Machine-learning estimates, not calculations

| Compound | Method | Remark | Interfacial work of separation [J m-2] |
|---|---|---|---|
| NbIr₃ (100) [Pm3̄m]/Ta₂Si (101) [I4/mcm] interface | ML-estimated r2SCAN+rVV10 | - | 5.42 |
| CoSn₂ (110) [I4/mcm]/Mn₂Au (103) [I4/mmm] interface | ML-estimated r2SCAN+rVV10 | - | 2.18 |
| FeRh (100) [Pm3̄m]/Sr₃P₄ (010) [Fdd2] interface | ML-estimated r2SCAN+rVV10 | this method failed a lab check: work of separation | 2.33 |
| Pm-3m MgPd(111) on Pm-3m YPd3(111) | ML-estimated r2SCAN+rVV10 | - | 2.72 |
| Pm-3m Ni3Si(110) on P6/mmm BaAg5(11-21) | ML-estimated r2SCAN+rVV10 | - | 2.5 |
| Pd₄Se (100) [P4̄2₁c]/CaCN₂ (011̄2) [R3̄m] interface | ML-estimated r2SCAN+rVV10 | this method failed a lab check: work of separation | 1.13 |
| TaSe₃ (001) [P2₁/m]/Al₂TiO₅ (010) [Cmcm] interface | ML-estimated r2SCAN+rVV10 | this method failed a lab check: work of separation | 0.58 |
| R-3m RbTbSe2(10-14) on Pnma Sr2Ge(010) | ML-estimated r2SCAN+rVV10 | - | 0.83 |